Estimates from a network trained on simulations for known or invented materials (not calculations):

[ML-DD-RSH-CAM] orthorhombic Mg2AsN3 [Cmc21], Mg-on-N antisite (remark: further charges may be stable): (0/−1) defect level above the top of the valence band = 3.8 eV
[ML-HSE06] trigonal ordered MoTe0.5Se1.5 [P31], Se-on-Te antisite (remark: further charges may be stable): (0/−1) defect level above the top of the valence band = 1.2 eV
[ML-r2SCAN with HSE06 band edges] Sr2BN2F [Pnma], Si on B's site (remark: further charges may be stable): (0/−1) defect level above the top of the valence band = 1.9 eV
[ML-r2SCAN with HSE06 band edges] cubic Mg3NbSe4 [P-43m], Nb self-interstitial (remark: further charges may be stable): (0/−1) defect level above the top of the valence band = 1.5 eV
[ML-HSE06] SI2O6 [C2/c], Cl on O's site (remark: further charges may be stable): (0/−1) defect level above the top of the valence band = 2.0 eV
[ML-HSE06] monoclinic ordered Mg0.5Hg0.5F2 [C2/c], Mg vacancy defect (remark: further charges may be stable): (0/−1) defect level above the top of the valence band = 1.4 eV
[ML-r2SCAN with HSE06 band edges] orthorhombic SrBiO2Br [Cmcm], Se substituting for Br (remark: further charges may be stable): (0/−1) defect level above the top of the valence band = 1.2 eV
[ML-HSE06] BaGa2Si2O8 [C2/c], Sn on Ga's site (remark: further charges may be stable): (0/−1) defect level above the top of the valence band = 4.4 eV